Output of a DFT surrogate:

Crystal & Symmetry & Case & Theory & Remark & Result \\
\hline
Na3Ca4Be2Sb5 & P63/mmc & Na vacancy & ML-r2SCAN with HSE06 band edges & further charges may be stable & ε(-1/0) − Ev 0.00 eV \\
Al2NiAg & Cmcm, No. 63 & - & ML-r²SCAN & - & ΔEf -0.30 eV/atom \\
La2Pd3AuSe4 & Cmmm, No. 65 & - & ML-r²SCAN & - & bare plasma frequency ωpl 2.46 eV \\
TiPd12Al3 & P4/mmm, No. 123 & - & ML-r²SCAN & - & bare plasma frequency ωpl 3.58 eV \\
film of P4/nmm TaMoN(001) on Pbam Ru5Si3(010) & - & - & ML-r2SCAN+rVV10 & this method failed a lab check & work of separation 2.73 J m⁻² \\
amorphous Si75Ta19Al6 oxynitride with 19% N & - & - & ML-r²SCAN & a learned potential made the glass & ΔE_form -2.49 eV/atom \\
a-Se81Sb19 & - & - & ML-r2SCAN+rVV10 & a learned potential made the glass & per-atom formation energy -0.02 eV/atom \\
a-Al2O3–crystalline Ta3Mg interface, with 4.5 O/nm² at the interface & - & - & ML-r²SCAN & a learned potential made the glass & unrelaxed Wad 2.48 J m⁻² \\
KYZnBr6 & I222, No. 23 & - & ML-HSE06 & - & estimated band gap 5.03 eV \\
Fd-3m MgAl2O4(111) deposited on Fd-3m MgIn2S4(100) & - & - & ML-r2SCAN+rVV10 with HSE06 band edges & - & valence band offset (MgAl2O4 relative to MgIn2S4) -1.09 eV \\
LiAlSnS4(100) slab & I-4, No. 82 & - & ML-RPBE & - & RPBE-calculated oxygen adsorption energy ΔE_O* 1.07 eV \\
LuGaHfO5 & Pmc21, No. 26 & Va_Lu center & ML-HSE06 & further charges may be stable & ε(-1/0) − Ev 1.30 eV \\
Li2Cu2Si4O11 & P-1 & (100) surface, from the bulk band edges & ML-r²SCAN & - & E_vac − E_VBM 6.36 eV \\
(NH4)2InF5(110) slab & C2/c, No. 15 & - & ML-r2SCAN+rVV10 & - & surface formation energy 0.44 J m⁻² \\
bilayer Ti2PTe2 & - & - & ML-r2SCAN+rVV10 & this method failed a lab check & work of separation 0.371 J m⁻² \\
a-HfO2–crystalline Hf3YC4 interface & - & - & ML-r²SCAN & a learned potential made the glass & unrelaxed Wad 3.58 J m⁻² \\
Ra2CuO3 & Immm, No. 71 & - & ML-r²SCAN & - & estimated band gap 0.74 eV \\
Bi4Zr3Cu & Im-3m & (110) surface & ML-r²SCAN & - & surface formation energy 0.55 J m⁻² \\
LiLaTe2(10-11) slab & R-3m, No. 166 & - & ML-r2SCAN+rVV10 & - & E_vac − E_VBM 5.08 eV \\
ordered Ta2Al0.5Ga0.5 & P4/mcc, No. 124 & - & ML-r²SCAN & - & incompressibility 196 GPa \\
LiFeAlBS4 & I-42m, No. 121 & - & ML-r²SCAN & - & r2SCAN high-frequency relative permittivity 6.38 \\
LaMg3N3(10-10) slab & P63/mmc, No. 194 & - & ML-r²SCAN & - & E_vac − E_VBM 3.05 eV \\
face-centered cubic elemental rhodium & - & single sulfur impurity atom & ML-r²SCAN & - & heat of solution ΔH_sol from the pure element 1.07 eV \\
Zn2SnSe4 & I-4 & Sn on Zn's site & ML-HSE06 & further charges may be stable & ε(0/+1) − Ev 1.28 eV \\
PuTl2As2O7 & P63, No. 173 & - & ML-r2SCAN+U+rVV10 & - & incompressibility 33.4 GPa \\
GdRu2Ge2 & I4/mmm, No. 139 & - & ML-r²SCAN & - & bare plasma frequency ωpl 4.30 eV \\
Fd-3m HfW2(111) on a P4/nmm Bi2OS2(001) substrate & - & - & ML-r2SCAN+rVV10 with HSE06 band edges & this method failed a lab check & Schottky barrier Φn -0.34 eV \\
Sc3Fe8Ni4Bi3 & P3m1, No. 156 & - & ML-r²SCAN & - & bare plasma frequency ωpl 2.28 eV \\
interface of β-Al0.75In0.5Ga0.75O3 with β-AlGaO3 on a (−201) β-Ga2O3 substrate & - & - & an ML model of a dielectric-dependent hybrid + spin-orbit coupling & this method failed a lab check & valence band offset (β-Al0.75In0.5Ga0.75O3 relative to β-AlGaO3) 0.49 eV \\
Ba2Au7Sn & P-4m2, No. 115 & - & ML-r²SCAN & - & bare plasma frequency ωpl 3.87 eV \\
a-In2O3-ZnO-Ga2O3 (26.1 mol% In2O3 and 23.1 mol% Ga2O3, balance ZnO) & - & - & ML-r2SCAN+rVV10 & a learned potential made the glass & per-atom formation energy -1.78 eV/atom \\
Al4SnSeS9 & P-421m, No. 113 & - & ML-r2SCAN, quasi-harmonic to first order & - & r²SCAN orientation-averaged coefficient of linear thermal expansion at 300 K 9.8 ppm/°C \\